# Machine-learning estimates for real and hypothetical materials (not simulated directly)

an ML model of a dielectric-dependent hybrid+SOC run on KxAg1−xTaO3 (x = 0.5)/Ba0.5Ca0.5Sn0.25Ge0.75O3 interface on a (001) CaZrO3 substrate (remark: this method failed a lab check) finished: hole barrier from the first layer into the second = 0.3 eV
ML-r2SCAN and r2SCAN+rVV10 run on Ca14In4Ge3P16 (P-1) finished: static permittivity = 18
ML-r2SCAN run on amorphous Si51B29Ba20 oxynitride with 18% N (remark: a learned potential made the glass) finished: static dielectric constant = 7.1
an ML model of a learned potential run on a-(SiO2)0.582(La2O3)0.227(Al2O3)0.191 finished: density = 3.9 g/cm³